Values estimated by a neural network for known or invented materials (not calculations):

ML-r2SCAN+rVV10 run on RuAl (110) on top of TaN (11−20) (ε-TaN type) (remark: this method failed a lab check) finished: work of interfacial separation per unit area = 2.90 J/m^2
ML-r2SCAN+rVV10 run on Co (0001) on top of BaO-terminated cubic perovskite-type BaSnO3 (001) (remark: this method failed a lab check) finished: work of interfacial separation per unit area = 0.87 J/m^2
ML-r2SCAN+rVV10 run on Ni (001) on top of scheelite-type CaMoO4 (112) (remark: this method failed a lab check) finished: work of interfacial separation per unit area = 1.15 J/m^2
ML-r2SCAN+rVV10 run on Ir (001) on top of TiO2-terminated cubic perovskite-type SrTiO3 (001) (remark: this method failed a lab check) finished: work of interfacial separation per unit area = 1.91 J/m^2